Al₃AsSb₂ in Cc; ML-r2SCAN+rVV10; isotropic average of the lattice thermal conductivity tensor at room temperature without isotopic disorder (phonon Boltzmann equation, r2SCAN meta-GGA) 36 W m⁻¹ K⁻¹
Ti₉SiP₂₀ in P2₁/c; ML-r2SCAN+rVV10; estimated VBM–CBM gap 0.0 eV
lanthanum lutetium oxide/yttrium scandate heterostructure, (001) orientation, at the in-plane lattice constant of Sr₀.₅Pb₀.₅Zr₀.₇₅Ti₀.₂₅O₃; an ML model of a dielectric-dependent hybrid + SOC (remark: this method failed a lab check); VBO (LaLuO₃ − YScO₃) 0.3 eV
nickel arsenide–CdZnTe₂(110) interface; ML-r2SCAN with HSE06 band edges (remark: this method failed a lab check); n-type SBH 0.7 eV
Sr8ZrTi7O24 in I4mm, O migration by the vacancy mechanism, charge: -2, path: the easiest; ML-HSE06 on a learned potential's paths; diffusion energy barrier 0.6 eV
amorphous Si57C43 at 2.537 g/cm³; ML-DFT-r2SCAN (remark: a learned potential made the glass); static dielectric constant 15
calcium magnesium nitride (101̄1) (P3̄m1)/molybdenum ditelluride (0001) (P6₃/mmc) heterojunction; ML-r2SCAN+rVV10 with HSE06 band edges; VBO (CaMg₂N₂ − MoTe₂) 0.5 eV
SrCo₂F₆ in P3̄1m; ML-r2SCAN+U and HSE06; ε_s 6.3
MgPd(110) (Pm3̄m) contact to CaIr₂P₂(101̄0) (P3₂21); ML-r2SCAN+rVV10 with HSE06 band edges (remark: this method failed a lab check); n-type SBH 0.5 eV
VRh5Pt6 in Immm, V and Rh on each other's sites, charge: 0; ML-DFT-r2SCAN; formation energy of a close antisite pair 0.2 eV
tantalum(111) contact to monolayer molybdenum disulfide; ML-r2SCAN+rVV10; unrelaxed W_sep 2.3 J m-2
BaAc₂Al₂TiO₉ in P3m1, Ac–Al antisite pair, charge: 0; ML-DFT-r2SCAN; formation energy of a close antisite pair 6.4 eV
β-Ga₁.₂₅Al₀.₇₅O₃/β-Al₁.₂₅In₀.₂₅Ga₀.₅O₃ heterostructure, (001) orientation, at the in-plane lattice constant of β-Al₀.₇₅In₀.₅Ga₀.₇₅O₃; an ML model of a dielectric-dependent hybrid + SOC (remark: this method failed a lab check); VBO (β-Al₀.₇₅Ga₁.₂₅O₃ − β-Al₁.₂₅In₀.₂₅Ga₀.₅O₃) 0.2 eV
Co₃Cu(0001) surface in P6₃/mmc; ML-DFT-r2SCAN; surface formation energy 2.1 J m-2
amorphous Sb78Al16La6 oxynitride with 17% N; ML-DFT-HSE06 (remark: a learned potential made the glass); estimated energy gap including band tails 3.0 eV
HoPdTi in Pnma; ML-DFT-r2SCAN; bulk resistivity at room temperature 103 uOhm cm
K₃Cr₁₁O₁₈ in P1̄; ML-r2SCAN+U; E_f -2.3 eV/atom
Y₄SeSCl in P6/mmm; ML-DFT-r2SCAN; estimated VBM–CBM gap 0.0 eV
C6H10O3N2·H2O in P1; ML-r2SCAN+rVV10; effective hole mass 7 m_0
Sr₁₂Ca₃CuTe₁₆(010) surface in P1; ML-r2SCAN+rVV10; surface formation energy 0.5 J m-2
Ti₃O(0001) (P3̄1c) grown on silicon carbide (110) (F4̄3m); ML-r2SCAN+rVV10 (remark: this method failed a lab check); interfacial work of separation 4.8 J m-2
Rb₃Tl₇Bi₄ in C2/m; ML-r2SCAN+rVV10; bulk elastic modulus 25 GPa
crystalline Nb3ScN4 on amorphous Al2O3; ML-DFT-r2SCAN (remark: a learned potential made the glass; this method failed a lab check); eWF 3.5 eV
double-layer SrAs₂Se₆; ML-r2SCAN+rVV10 (remark: this method failed a lab check); work of adhesion 0.29 J m-2